# Estimates from a network trained on simulations for known or invented materials

GeSi [F-43m, cubic], P_{Si} by an ML model of the study of a defect (r2SCAN, against HSE06's band edges) (remark: further charges may be stable) => E_form (mid-gap Fermi level, growth conditions favoring the defect) 0.53 eV
(110) B3Co3Fe2Ni surface [Ima2, orthorhombic] by ML-DFT (r2SCAN) => work function φ 4.66 eV
Al3Rh6VZn2 [I4mm, tetragonal] by ML-PBEsol+SOC => intrinsic resistivity at 300 K 22.4 μΩ·cm
Ba4FeO12Re2 [P4/m, tetragonal] by ML-r2SCAN+U => ΔE_f -2.56 eV per atom
Zr8Pt [R32], (10-10) surface by ML-DFT (r2SCAN) => work function φ 3.49 eV
O7Sm3Te [Amm2, orthorhombic] by ML-DFT (r2SCAN) => shear modulus 62 GPa
spinel AgCr4InS8 by ML-r2SCAN+U and HSE06 => static dielectric constant ε_0 10.5
Zr3PbC [P1] by ML-DFT (r2SCAN) => shear modulus 64 GPa
melt-quenched amorphous Se0.62Ge0.24Ta0.14 by ML-r2SCAN+rVV10 (remark: a learned potential made the glass) => Young's modulus of elasticity 22.8 GPa
Ag5Cl2F3 [C2/m, monoclinic] by ML-DFT (r2SCAN) => predicted E_g 0.63 eV
HfAl8C7 [R3m], (0001) surface by ML-DFT (r2SCAN) => work function φ 3.80 eV
MgZnO2 [P3m1], Al on Zn's site by ML-hybrid DFT (HSE06) (remark: further charges may be stable) => E(+1/0) - E_VBM 3.49 eV
Pt (001) on a Ta2C (01−11) (anti-CdI2 type) substrate by ML-r2SCAN+rVV10 (remark: this method failed a lab check) => interfacial work of separation 5.07 J/m²
amorphous Hf51Al33Si16 oxynitride with 50% N by ML-DFT (r2SCAN) (remark: a learned potential made the glass) => ε_s 16.5
GaN covered by a-Al0.8Ta0.2O1.03N0.44 by ML-r2SCAN with hybrid band edges (remark: a learned potential made the glass; this method failed a lab check) => electron injection barrier 1.67 eV
melt-quenched amorphous As0.35Se0.26Te0.21Si0.18 by ML-r2SCAN+D3 (remark: a learned potential made the glass) => predicted electronic gap not counting tail states 1.51 eV
Cu (001) on a LaInO3 (001) (orthorhombic perovskite type) substrate by ML-r2SCAN+rVV10 with HSE06 band edges => Schottky barrier to the conduction band 1.54 eV
As3Se6Tb [P2_1/m, monoclinic], H_{i} by an ML model of the study of a defect (r2SCAN+rVV10, against HSE06's band edges) (remark: further charges may be stable) => E_form (mid-gap Fermi level, growth conditions favoring the defect) 1.25 eV
BeIn2S4 [I-42m], In vacancy by ML-r2SCAN+rVV10 with HSE06 band edges (remark: further charges may be stable) => acceptor ionization energy (0/−1) 1.24 eV
β-Al1.5In0.25Ga0.25O3/β-AlGaO3, pseudomorphic on β-Al0.75In0.5Lu0.75O3(001) by an ML model of a dielectric-dependent hybrid+SOC (remark: this method failed a lab check) => CBO (β-AlGaO3 − β-Al1.5In0.25Ga0.25O3) 0.00 eV
AlNaOS [P4_12_12, tetragonal] by ML-DFT (r2SCAN) => hole mass 2.12 mₑ
melt-quenched amorphous Al0.49Zn0.29Sn0.14Ga0.08O1.43 by ML-DFT (r2SCAN) (remark: a learned potential made the glass) => ε_s 10.8
(10-17) HfZr surface [R-3m, rhombohedral] by ML-r2SCAN+D4 => work function φ 3.82 eV
Ge5SiSn [Cc, monoclinic], V_{Sn}[0], Sn-rich regime by ML-DFT (r2SCAN) => E_form 2.72 eV